We used a machine-learned model to estimate what the named method would give for every value below; these are not calculations or measurements. Some random noise has been added.

Note on an interstitial vanadium atom in the interfacial region of GdSi2/Si (100) (remark: an idealized interface): segregation energy (final minus initial energy as the dopant leaves the semiconductor interior for the best interface site) with surrogate r²SCAN is about -1.9 eV.
In this work, the segregation energy per dopant atom for interstitial lithium at the plane of contact between YRh2 and SiGe (100) (remark: an idealized interface) at the surrogate r²SCAN level is -0.24 eV.
In this work, the bulk-to-interface transfer energy (dopant energy at the best interface site minus that in the semiconductor) for an interstitial sodium atom at the boundary between Si (111) and a film of Zr5Si3 (Mn5Si3 type) (remark: an idealized interface) at the surrogate r²SCAN level is -0.90 eV.
For a system consisting of substitutional tin on the Ge site at the interface that Ge (100) forms with SrSi (remark: an idealized interface), the surrogate r²SCAN energy of segregation (dopant at the optimal interface site minus dopant in the semiconductor) is 0.2 eV.
The value we adopt for the surrogate r²SCAN segregation energy of beryllium at a site normally held by Ge at the Ge (111) face beneath a layer of Ti2Pd (remark: an idealized interface) is about -0.8 eV.
With exchange and correlation described by surrogate r²SCAN, the segregation energy (energy change on moving the dopant from inside the semiconductor to its most stable interface site) for one copper atom in an interstitial position in the interfacial region of Ta/Ge (100) (remark: an idealized interface) is -1.3 eV.
Our surrogate r²SCAN estimate of the segregation energy (dopant energy at the best interface site minus that inside the semiconductor) for sulfur at a site normally held by Si where NiGa meets SiGe (100) (remark: an idealized interface) is -1.4 eV.
For the boron-on-Ge substitution in the interfacial region of Pd5B2/Ge (100) (remark: an idealized interface), the interface segregation energy at the surrogate r²SCAN level of theory is -0.1 eV.
For reference, the surrogate r²SCAN segregation energy (dopant energy at the best interface site minus that inside the semiconductor) for an extra boron atom between lattice sites where ZrGe2 meets SiGe (110) (remark: an idealized interface) is -4.04 eV.
The segregation energy (energy change on moving the dopant from inside the semiconductor to its most stable interface site) for tellurium on a host lattice site at the boundary between Ge (110) and a film of Er3Si5 (remark: an idealized interface), according to surrogate r²SCAN, is -3.3 eV.
Estimated segregation energy per dopant atom for substitutional phosphorus sitting between the Mg film and the SiGe (110) surface (remark: an idealized interface) (surrogate r²SCAN): about -0.73 eV.
For a system consisting of one ruthenium atom in an interstitial position located at the Ge (100)/FeGe boundary (remark: an idealized interface), the surrogate r²SCAN interfacial segregation energy (energy at the preferred interface site, taking the semiconductor interior as zero) is -3.4 eV.
For the bulk-to-interface segregation energy for the sulfur-on-Si substitution at the SiGe (110) face beneath a layer of Ti (remark: an idealized interface), the surrogate r²SCAN value is about -3.7 eV.
The value we adopt for the surrogate r²SCAN interface segregation energy (referenced to the dopant inside the semiconductor, negative if the best interface site attracts it) of an extra boron atom between lattice sites where Tl (hcp) meets Ge (111) (remark: an idealized interface) is -1.7 eV.
